# Neural-network predictions

Within ML-r²SCAN on a learned potential's paths, Zn migration by the vacancy mechanism in ZnGeN2 [Pna21] (charge: 2, path: the easiest) is found to have a migration barrier of 1.19 eV.